Values estimated by a neural network for possibly hypothetical materials (not simulated directly):

When Ge_{Sb} in Hf2Pd2AlSb (space group I-42d) is calculated with ML-r²SCAN with HSE06 band edges (remark: further charges may be stable), the (0/-) defect level above the top of the valence band is 0.0 eV.

We ran ML-HSE06 on N_{Te} in SnTe3O8 (space group Ia-3) (remark: further charges may be stable) and found that its (0/-) defect level above the top of the valence band is 1.7 eV.

We ran ML-HSE06 on C on O's site in YbMg8V3O12 (space group P-3m1) (remark: further charges may be stable) and found that its (0/-) defect level above the top of the valence band is 0.7 eV.

We ran ML-HSE06 on O_{In} in InS2 (space group P63/mmc) (remark: further charges may be stable) and found that its (0/-) defect level above the top of the valence band is 1.0 eV.

We ran ML-r²SCAN with HSE06 band edges on N_{O} in zinc monoxide (space group P63mc) (remark: further charges may be stable) and found that its (0/-) defect level above the top of the valence band is 1.5 eV.

When Mn_{Hf} in HfSnO4 (space group Cmmm) is calculated with ML-HSE06 (remark: further charges may be stable), the (0/-) defect level above the top of the valence band is 2.1 eV.

We ran ML-HSE06 on C_{O} in strontium selenite (space group P21/m) (remark: further charges may be stable) and found that its (0/-) defect level above the top of the valence band is 3.5 eV.

When Sn_{Se} in LiSnSe2 (space group P-1) is calculated with ML-r²SCAN+rVV10 with HSE06 band edges (remark: further charges may be stable), the (0/-) defect level above the top of the valence band is 1.3 eV.

When F_{Na} in RbNa2LiF4 (space group Cmcm) is calculated with ML-HSE06 (remark: further charges may be stable), the (0/-) defect level above the top of the valence band is 2.8 eV.

We ran ML-DD-RSH-CAM on V_{N} in lithium aluminum nitride (space group Ibam) (remark: further charges may be stable) and found that its (0/-) defect level above the top of the valence band is 4.8 eV.

We ran ML-r²SCAN with HSE06 band edges on Be_{B} in Cu2GaBS4 (space group I-4) (remark: further charges may be stable) and found that its (0/-) defect level above the top of the valence band is 0.2 eV.

When S on Mg's site in Mg2SnS4 (space group I-4) is calculated with ML-DD-RSH-CAM (remark: further charges may be stable), the (0/-) defect level above the top of the valence band is 2.7 eV.

When F_{S} in Ag2Al2TeS3 (space group C2) is calculated with ML-r²SCAN with HSE06 band edges (remark: further charges may be stable), the (0/-) defect level above the top of the valence band is 1.9 eV.

We ran ML-r2SCAN on N_{S} in moly disulfide (space group P63/mmc) (remark: further charges may be stable) and found that its (0/-) defect level above the top of the valence band is 0.2 eV.

We ran ML-r²SCAN with HSE06 band edges on P_{Si} in Sc3CuSiSe7 (space group P63) (remark: further charges may be stable) and found that its (0/-) defect level above the top of the valence band is 1.6 eV.

We ran ML-HSE06 on V_{Ba} in Cs2BaCd2O4 (space group C2/m) (remark: further charges may be stable) and found that its (0/-) defect level above the top of the valence band is 0.8 eV.

When Ge vacancy in Cs9GdGe2Te12S2 (space group P21/c) is calculated with ML-HSE06 (remark: further charges may be stable), the (0/-) defect level above the top of the valence band is 1.2 eV.

When N_{Te} in gallium monotelluride (space group P63/mmc) is calculated with ML-DD-RSH-CAM (remark: further charges may be stable), the (0/-) defect level above the top of the valence band is 0.0 eV.

We ran ML-HSE06 on Al vacancy in AlZnTe2 (space group R3m) (remark: further charges may be stable) and found that its (0/-) defect level above the top of the valence band is 0.2 eV.

When La on In's site in InSb (space group F-43m) is calculated with ML-r²SCAN+rVV10 with HSE06 band edges (remark: further charges may be stable), the (0/-) defect level above the top of the valence band is 0.7 eV.

We ran ML-r²SCAN with HSE06 band edges on B_{Si} in X1-lanthanum monosilicate (remark: further charges may be stable) and found that its (0/-) defect level above the top of the valence band is 1.4 eV.

We ran ML-r²SCAN+rVV10 with HSE06 band edges on C on Sb's site in Li3SbS3 (space group Pna21) (remark: further charges may be stable) and found that its (0/-) defect level above the top of the valence band is 1.4 eV.

We ran ML-r²SCAN with HSE06 band edges on Nb_{Si} in silicon(IV) sulfide (space group I-42d) (remark: further charges may be stable) and found that its (0/-) defect level above the top of the valence band is 3.0 eV.

We ran ML-r²SCAN with HSE06 band edges on W on Nb's site in InNbO4 (space group P2/c) (remark: further charges may be stable) and found that its (0/-) defect level above the top of the valence band is 4.4 eV.